Estimates for ideal, clean interfaces

Crystal & Functional & Remark & Result \\
\hline
Imma BaAg2(011) on Fd-3m ZnCr2O4(111) & ML-predicted r2SCAN+rVV10 & this method failed a lab check: work of separation & ideal work of separation (W_sep) 1.8 J m-2 \\
LuS(100) [Fm-3m]/BaSiF6(11-20) [R-3m] interface & ML-predicted r2SCAN+rVV10 & this method failed a lab check: work of separation & ideal work of separation (W_sep) 0.58 J m-2 \\
PdCu3(110) [Pm-3m]/TaRuSb(110) [F-43m] interface & ML-predicted r2SCAN+rVV10 & this method failed a lab check: work of separation & ideal work of separation (W_sep) 3.28 J m-2 \\
I4/mcm Zr2Si(001) on R-3c Zr3O(0001) & ML-predicted r2SCAN+rVV10 & - & ideal work of separation (W_sep) 3.59 J m-2 \\
ThGe(100) [Fm-3m]/PbSe(100) [Fm-3m] interface & ML-predicted r2SCAN+rVV10 & this method failed a lab check: work of separation & ideal work of separation (W_sep) 1.55 J m-2 \\
Hf2Si(211) [I4/mcm]/RbSmSe2(10-14) [R-3m] interface & ML-predicted r2SCAN+rVV10 & this method failed a lab check: work of separation & ideal work of separation (W_sep) 1.33 J m-2 \\
NbSi2(10-10) [P6222]/Nb4O5(100) [P42/nmc] interface & ML-predicted r2SCAN+rVV10 & - & ideal work of separation (W_sep) 4.19 J m-2 \\
Ba2Nb5O9(001) [P4/mmm]/AlInAs2(001) [P-4m2] [zincblende (100)] interface & ML-predicted r2SCAN+rVV10 & this method failed a lab check: work of separation & ideal work of separation (W_sep) 1.19 J m-2 \\
Zr(10-10) [P63/mmc]/Tm(10-11) [P63/mmc] interface & ML-predicted r2SCAN+rVV10 & - & ideal work of separation (W_sep) 2.75 J m-2 \\
Co(0001) on N-ended tungsten carbide-structured TaN(0001) & ML-predicted r2SCAN+rVV10 & this method has passed no lab check, and failed one on pairs that react & separation work 3.7 J m-2 \\
InAs(100) [F-43m]/Ba2ZrO4(001) [I4/mmm] interface & ML-predicted r2SCAN+rVV10 & - & ideal work of separation (W_sep) 0.92 J m-2 \\
Cu(111) [Fm-3m]/AgCoO2(0001) [P63/mmc] interface & ML-predicted r2SCAN+rVV10 & this method failed a lab check: work of separation & ideal work of separation (W_sep) 2.42 J m-2 \\
I4/m Nb5Te4(100) on Cc Cu2GeS3(010) & ML-predicted r2SCAN+rVV10 & this method failed a lab check: work of separation & ideal work of separation (W_sep) 0.77 J m-2 \\
Ir3Si(001) [I4/mcm]/RhSi(100) [P213] interface & ML-predicted r2SCAN+rVV10 & - & ideal work of separation (W_sep) 4.18 J m-2 \\
TbHg(111) [Pm-3m]/DyH2(110) [Fm-3m] interface & ML-predicted r2SCAN+rVV10 & - & ideal work of separation (W_sep) 1.59 J m-2 \\
Pnma Ru2Si(001) on I-42d CuAlSe2(110) & ML-predicted r2SCAN+rVV10 & this method failed a lab check: work of separation & ideal work of separation (W_sep) 2.05 J m-2 \\
CuBSe2(101) [I-42d]/ZnO(11-20) [P63mc] interface & ML-predicted r2SCAN+rVV10 & - & ideal work of separation (W_sep) 1.02 J m-2 \\
VRh3(110) [Pm-3m]/BaAu2P4(001) [Fddd] interface & ML-predicted r2SCAN+rVV10 & this method failed a lab check: work of separation & ideal work of separation (W_sep) 3.55 J m-2 \\
Mo3Ge(100) [Pm-3n]/HfMo2(100) [Fd-3m] interface & ML-predicted r2SCAN+rVV10 & - & ideal work of separation (W_sep) 5.2 J m-2 \\
SmRh(110) [Pm-3m]/SrHfO3(010) [Pnma] interface & ML-predicted r2SCAN+rVV10 & this method failed a lab check: work of separation & ideal work of separation (W_sep) 2.09 J m-2 \\
Si(100) [Fd-3m]/Tb2O2Te(102) [I4/mmm] interface & ML-predicted r2SCAN+rVV10 & - & ideal work of separation (W_sep) 1.55 J m-2 \\
Nb5Si3(101) [I4/mcm]/MoO2(101) [P42/mnm] interface & ML-predicted r2SCAN+rVV10 & - & ideal work of separation (W_sep) 3.51 J m-2 \\
P42/mnm IrO2(100) on R-3m RbHoS2(0001) & ML-predicted r2SCAN+rVV10 & this method failed a lab check: work of separation & ideal work of separation (W_sep) 0.53 J m-2 \\
Cu2MgSiSe4(010) [Pmn21]/Nd2O3(0001) [P-3m1] interface & ML-predicted r2SCAN+rVV10 & - & ideal work of separation (W_sep) 0.72 J m-2 \\
Fm-3m SrCl2(111) on P-6m2 GaSe(0001) & ML-predicted r2SCAN+rVV10 & - & ideal work of separation (W_sep) 0.18 J m-2 \\
BaTiO3(110) [P4mm]/CuGaSe2(101) [I-42d] interface & ML-predicted r2SCAN+rVV10 & - & ideal work of separation (W_sep) 0.72 J m-2 \\
As2Te3(001) [C2/m]/MgI2(0001) [P-3m1] interface & ML-predicted r2SCAN+rVV10 & - & ideal work of separation (W_sep) 0.2 J m-2 \\
Ca(001) on MgF2(110) (rutile structure) & ML-predicted r2SCAN+rVV10 & this method failed a lab check: a work of adhesion's change between two substrates & separation work 0.64 J m-2 \\
V3Si(100) [Pm-3n]/BaAg5(11-21) [P6/mmm] interface & ML-predicted r2SCAN+rVV10 & - & ideal work of separation (W_sep) 2.22 J m-2 \\
NaCl(100) [Fm-3m]/Pb2OClF(010) [Cmme] interface & ML-predicted r2SCAN+rVV10 & - & ideal work of separation (W_sep) 0.28 J m-2 \\
Rh(111) [Fm-3m]/NdCd(111) [Pm-3m] interface & ML-predicted r2SCAN+rVV10 & - & ideal work of separation (W_sep) 3.85 J m-2 \\
NbP(101) [I41md]/AlInAs2(100) [P-4m2] [zincblende (110)] interface & ML-predicted r2SCAN+rVV10 & this method failed a lab check: work of separation & ideal work of separation (W_sep) 2.05 J m-2 \\